Surrogate-model predictions

Formula	Theory	Remark	Work of interfacial separation [J m⁻²]
Fm-3m Pd(111) on I-42d CuInSe2(101)	surrogate r2SCAN+rVV10	this method failed a lab check: work of separation	1.84
tetragonal CuAl2 (110)/CsCl-type VTc (111) interface	surrogate r2SCAN+rVV10	-	4.53
hexagonal YB2 (10-10)/tetragonal MnO2 (110) interface	surrogate r2SCAN+rVV10	this method failed a lab check: work of separation	3.43
triclinic Te3SeO8 (001)/tetragonal SrAu2O4 (110) interface	surrogate r2SCAN+rVV10	-	0.79